H8PbC10ICl3O6 (P1) / ML-r2SCAN+rVV10 / effective mass of electrons 5.0 m0
CuScS2 (P3m1), Ni_Sc / ML-r2SCAN with HSE06 band edges (remark: further charges may be stable) / (0/1-) thermodynamic transition level above the valence band edge 0.36 eV
SnS2 (0001) on Si (110), lattice match 4 / ML-r2SCAN+rVV10 (remark: this method failed a lab check) / work of separation 1.46 J m⁻²
Mo (110) in contact with SiC (110) (zinc blende type) / ML-r2SCAN+rVV10 with HSE06 band edges / φ_Bn 0.55 eV
amorphous (Y2O3)0.278(SiO2)0.458(La2O3)0.111(TiO2)0.153 / an ML model of a learned potential / specific mass 4.44 g/cm3
amorphous HfO2 covered by crystalline NbWC2, interfacial oxygen 4.5 nm⁻² / ML-r2SCAN (remark: a learned potential made the glass) / unrelaxed W_ad 2.76 J m⁻²
Mg4TiPd5 (P4/mmm) / ML-r2SCAN, quasi-harmonic to first order / mean linear thermal expansion coefficient at 300 K from r2SCAN 15.0 10⁻⁶/K
Ba3Mo2O6N2 (R-3m) / ML-HSE06 / estimated electronic band gap 4.47 eV
ZrSn (P21) / ML-r2SCAN / average linear thermal expansion coefficient at 300 K 9.9 10⁻⁶/K
Rb2HgTe (P4/mmm), (101) face / ML-r2SCAN / surface formation energy 0.20 J m⁻²
CaNb2N4 (Cmcm), (110) surface / ML-r2SCAN / IP 5.01 eV
Cs4LiTl3Te8 (R-3m) / ML-r2SCAN+rVV10 / E_f -0.70 eV atom⁻¹
Y3ScZn2P2WO16 (P2_1/c) / ML-r2SCAN / valence-band hole effective mass 7.6 m0
Sr4Pt3O6F2 (I4/mmm) / ML-r2SCAN+U / E_f -2.36 eV atom⁻¹
amorphous Y0.8Sc0.2O1.5 deposited on GaN / ML-r2SCAN with hybrid band edges (remark: a learned potential made the glass; this method failed a lab check) / conduction-band offset ΔE_c (insulator relative to the semiconductor) 1.43 eV
Zn3Au2O6 (Cccm) / ML-r2SCAN / valence-band hole effective mass 1.68 m0
BiFeGe2O7 (P2_1/c), (100) face / ML-r2SCAN+U / IP 6.65 eV
AuMgIn3 (I-4m2) / ML-r2SCAN / G 16.9 GPa
amorphous (WO3)0.528(HfO2)0.348(La2O3)0.124 / ML-r2SCAN+rVV10 (remark: a learned potential made the glass) / Young's modulus (Y) 60 GPa
amorphous HfSiO4 covered by crystalline NbCaN2 / ML-r2SCAN (remark: a learned potential made the glass) / unrelaxed W_ad 1.73 J m⁻²
TiNbRh2 (I4/mmm), (112) face / ML-r2SCAN / surface formation energy 2.01 J m⁻²
Ge2Se3 (P2_1/c), v_Se⁰, Se-rich limit / ML-r2SCAN+rVV10 / ΔE_f 1.24 eV
MgP2 (P4_32_12), N_P, under the most favorable growth conditions for the defect / ML-r2SCAN with HSE06 band edges (remark: further charges may be stable) / defect formation energy with E_F halfway between the VBM and CBM 1.66 eV
C14H18N2O3Te (P-1) / ML-r2SCAN+rVV10 / effective mass of electrons 5.3 m0
Ni2ZrSn (Fm-3m), (210) surface / ML-RPBE / RPBE adsorption energy of O -1.56 eV
FeNb4S8 (C2/m), (11-3) face / ML-r2SCAN+rVV10 / surface formation energy 0.78 J m⁻²
V3Bi on amorphous HfO2 with 7 O/nm² between them / ML-r2SCAN (remark: a learned potential made the glass) / unrelaxed W_ad 2.42 J m⁻²
lanthanum oxyselenide (P-3m1) / ML-r2SCAN / G 50 GPa
Sr2NiH6 (Fm-3m) / ML-r2SCAN, quasi-harmonic to first order / mean linear thermal expansion coefficient at 300 K from r2SCAN 18.9 10⁻⁶/K
amorphous Fe85Ti9Co6 / ML-r2SCAN (remark: a learned potential made the glass) / formation energy per atom 0.08 eV atom⁻¹
Pt3Sn(111) on B2O3(01−11) (trigonal boria structure) / ML-r2SCAN+rVV10 with HSE06 band edges / φ_Bn 3.78 eV
Al4Sn3Ge5Se3S5 (Cmce) / ML-r2SCAN+rVV10 / valence-band hole effective mass 0.53 m0